formula & symmetry & theory & remark & result \\
\hline
amorphous La0.51Ta0.27Al0.17Hf0.05Ox & - & ML-r2SCAN with HSE06's shift & a learned potential made the glass; this method failed a lab check & estimated Tauc bandgap Eg 5.2 eV \\
Pd9ZnBa2 & #123 & ML-r²SCAN & - & formation energy from the elements -0.4 eV/atom \\
YPd3/Ge(100) Schottky contact & - & ML-r2SCAN with HSE06 band edges & this method failed a lab check & electron Schottky barrier 0.5 eV \\
Tl6Co2Ag2GeCl17 & C2/m & ML-HSE & - & estimated band gap Eg 0.4 eV \\